Estimates for ideal, clean interfaces

Hf3Si2(100) on bcc tungsten(110)
functional: ML-predicted r2SCAN+rVV10
ideal work of separation: 4.58 J m-2

Hf3Te2(001) on aluminum(111)
functional: ML-predicted r2SCAN+rVV10
ideal work of separation: 0.42 J m-2

magnesium silicide (110) on cubic cadmium selenide (110)
functional: ML-predicted r2SCAN+rVV10
ideal work of separation: 1.48 J m-2

gold(111) on Cu2HgGeS4(110)
functional: ML-predicted r2SCAN+rVV10
remark: this method failed a lab check: work of separation
ideal work of separation: 1 J m-2

film of aluminum(001) on Nb-ended 211 MAX-type Nb2AlC(0001)
functional: ML-predicted r2SCAN+rVV10
remark: this method has passed no lab check, and failed one on pairs that react
ideal work of separation: 4.34 J m-2

Pm-3m HfRu(111) on Pm-3m HoMg(100)
functional: ML-predicted r2SCAN+rVV10
ideal work of separation: 3.73 J m-2

LaPd3(110) on Cu2ZnSiTe4(103)
functional: ML-predicted r2SCAN+rVV10
remark: this method failed a lab check: work of separation
ideal work of separation: 1.93 J m-2

LaMg(100) on Sr3SnO(100)
functional: ML-predicted r2SCAN+rVV10
ideal work of separation: 1.34 J m-2

tantalum diboride (10-12) on PdCu3(110)
functional: ML-predicted r2SCAN+rVV10
ideal work of separation: 3.86 J m-2

Pnma CaZrO3(010) on Pm-3m KMgF3(100)
functional: ML-predicted r2SCAN+rVV10
ideal work of separation: 1.97 J m-2

NbIr3(110) on zirconium digermanide (001)
functional: ML-predicted r2SCAN+rVV10
ideal work of separation: 4.13 J m-2

Pt3Si(110) on MgAu(111)
functional: ML-predicted r2SCAN+rVV10
ideal work of separation: 2.6 J m-2